Predictions of a model fitted to DFT for real and hypothetical materials.

junction between AgNbO3 and LaScO3 on a (001) KTaO3 substrate by an ML model of a dielectric-dependent hybrid with spin–orbit coupling (remark: this method failed a lab check) -> VBO (AgNbO3 − LaScO3) 0.81 eV